Estimates for ideal, clean interfaces

Q: What does estimated r2SCAN+rVV10 give for R3c ZnSnO$_3$(11$\bar{2}$0) covered by P6$_3$/mmc Nb$_2$GaC(0001) (remark: this method failed a lab check: work of separation)?
A: The work of separation (WoS) is 4.2 J/m2.